Calculated results with some random noise added

[approximate hybrid DFT (HSE06)] monoclinic ZrO₂, H interstitial next to Cl incorporated on the O sublattice (Hᵢ–Cl(O)): binding energy for Cl(O)• + Hᵢ′ -> (Cl(O)-Hᵢ)× (energy released on pairing) = 0.85 eV
[approximate hybrid DFT (HSE06)] 4H-SiC, N incorporated on the C sublattice next to N incorporated on the C sublattice (N(C)–N(C)): binding energy for EF at midgap (energy released on pairing) = -0.63 eV
[approximate hybrid DFT (HSE06)] HfO2 [Pca21], Ti on Hf's site next to Zr on Hf's site: binding energy for Ti(Hf)× + Zr(Hf)× -> (Ti(Hf)-Zr(Hf))× (energy released on pairing) = 0.23 eV
[approximate hybrid DFT (HSE06)] zincite (ZnO), H interstitial next to Cu incorporated on the Zn sublattice (Hᵢ–Cu(Zn)): binding energy for Cu(Zn)× + Hᵢ• -> (Cu(Zn)-Hᵢ)• (energy released on pairing) = 0.35 eV
[approximate hybrid DFT (HSE06)] rutile GeO₂ [P4₂/mnm], N incorporated on the O sublattice next to Al incorporated on the Ge sublattice (N(O)–Al(Ge)): binding energy for Al(Ge)′ + N(O)′ -> (Al(Ge)-N(O))′′ (energy released on pairing) = -0.64 eV
[approximate hybrid DFT (HSE06)] α-quartz SiO₂ [P3₂21], F interstitial next to Hf incorporated on the Si sublattice (Fᵢ–Hf(Si)) (remark: Hf_Si–F_i(+1) can rearrange into a lower defect; Hf_Si–F_i can rearrange into a lower defect; the host may rearrange around Hf_Si–F_i(+1); F_i(+1) can rearrange into a lower defect; F_i can rearrange into a lower defect): binding energy for Hf(Si)× + Fᵢ• -> (Hf(Si)-Fᵢ)• (energy released on pairing) = 0.67 eV
[approximate hybrid DFT (HSE06)] diamond-cubic Ge [Fd3̄m], Li interstitial next to a vacancy (Liᵢ–V(Ge)) (remark: the atom fills the vacancy): binding energy for V(Ge)′′′′ + Liᵢ• -> (V(Ge)-Liᵢ)′′′ (energy released on pairing) = 1.44 eV
[approximate hybrid DFT (HSE06)] zinc-blende InP [F-43m], P on In's site next to S on P's site: binding energy for EF at the VBM (energy released on pairing) = -0.82 eV
[approximate hybrid DFT (HSE06)] 2H-MoS2 [P63/mmc], C on S's site next to Ti on Mo's site: binding energy for C(S)× + Ti(Mo)′′ -> (C(S)-Ti(Mo))′′ (energy released on pairing) = -0.32 eV
[approximate hybrid DFT (HSE06)] InGaZnO4 [P2/m], Al on Zn's site next to a vacancy of Ga, an ordered alloy (remark: the host may rearrange around Al_Zn–v_Ga(+1); Al_Zn–v_Ga can rearrange into a lower defect; the host may rearrange around v_Ga(0); v_Ga can rearrange into a lower defect): binding energy for Al(Zn)• + V(Ga)× -> (Al(Zn)-V(Ga))• (energy released on pairing) = 0.84 eV
[approximate hybrid DFT (HSE06)] wurtzite AlN [P6₃mc], B incorporated on the Al sublattice next to B incorporated on the Al sublattice (B(Al)–B(Al)): binding energy for neutral defects (energy released on pairing) = 0.15 eV
[approximate hybrid DFT (HSE06)] rutile SnO₂ [P4₂/mnm], F incorporated on the O sublattice next to F incorporated on the O sublattice (F(O)–F(O)): binding energy for EF at midgap (energy released on pairing) = -0.2 eV
[approximate hybrid DFT (HSE06)] β-Ga2O3 [C2/m], Al on Ga's site next to interstitial Li: binding energy for neutral defects (energy released on pairing) = -0.1 eV
[approximate hybrid DFT (HSE06)] zinc-blende GaAs [F-43m], S on As's site next to Si on Ga's site: binding energy for S(As)• + Si(Ga)• + 2 e⁻ -> (S(As)-Si(Ga))× (energy released on pairing) = 0.35 eV
[approximate hybrid DFT (HSE06)] zinc-blende SiGe, C incorporated on the Si sublattice next to C incorporated on the Si sublattice (C(Si)–C(Si)), compositionally ordered alloy (remark: C_Si–C_Si can rearrange into a lower defect; C_Si(0) can rearrange into a lower defect): binding energy for C(Si)× + C(Si)× -> (C(Si)-C(Si))× (energy released on pairing) = -0.31 eV
[approximate hybrid DFT (HSE06)] MgO [Fm3̄m], N incorporated on the O sublattice next to Al incorporated on the Mg sublattice (N(O)–Al(Mg)): binding energy for Al(Mg)• + N(O)• -> (Al(Mg)-N(O))•• (energy released on pairing) = 0.03 eV
[approximate hybrid DFT (HSE06)] cubic Y₂O₃ [Ia3̄], F incorporated on the O sublattice next to Ca incorporated on the Y sublattice (F(O)–Ca(Y)) (remark: a level of Ca_Y–F_O(-1) may be missing): binding energy for Ca(Y)′ + F(O)× -> (Ca(Y)-F(O))′ (energy released on pairing) = 0.11 eV
[approximate hybrid DFT (HSE06)] cubic In₂O₃, Ge incorporated on the In sublattice next to C incorporated on the O sublattice (Ge(In)–C(O)) (remark: the host may rearrange around C_O–Ge_In(+7); C_O–Ge_In(+7) may not be converged; C_O(+6) may not be converged): binding energy for Fermi level at the host's own trapped hole's level (energy released on pairing) = -1.43 eV
[approximate hybrid DFT (HSE06)] BN [F4̄3m], B vacancy next to Mg incorporated on the B sublattice (V(B)–Mg(B)) (remark: Mg_B–v_B(+1) can rearrange into a lower defect; the host may rearrange around Mg_B–v_B(+1); Mg_B–v_B can rearrange into a lower defect): binding energy for Mg(B)× + V(B)• -> (Mg(B)-V(B))• (energy released on pairing) = 1.06 eV
[approximate hybrid DFT (HSE06)] HfZrO₄ [Pc], Sr incorporated on the Hf sublattice next to C incorporated on the O sublattice (Sr(Hf)–C(O)), compositionally ordered alloy (remark: C_O–Sr_Hf(+4) may not be converged; the host may rearrange around C_O(+6); C_O(+6) may not be converged): binding energy for C(O)•••••• + Sr(Hf)′′ -> (C(O)-Sr(Hf))•••• (energy released on pairing) = 2.34 eV
[approximate hybrid DFT (HSE06)] sapphire (Al₂O₃), Zr incorporated on the Al sublattice next to C incorporated on the Al sublattice (Zr(Al)–C(Al)): binding energy for EF at the VBM (energy released on pairing) = 0.2 eV
[approximate hybrid DFT (HSE06)] diamond cubic Si, O interstitial next to a substitutional N atom (Oᵢ–N(Si)): binding energy for N(Si)′ + Oᵢ× -> (N(Si)-Oᵢ)′ (energy released on pairing) = 0.66 eV
[approximate hybrid DFT (HSE06)] wurtzite GaN [P63mc], O on N's site next to P on N's site: binding energy for EF at the CBM (energy released on pairing) = -0.16 eV
[approximate hybrid DFT (HSE06)] diamond (C), substitutional N atom next to a substitutional As atom (N(C)–As(C)): binding energy for As(C)• + N(C)′ -> (As(C)-N(C))× (energy released on pairing) = 2.01 eV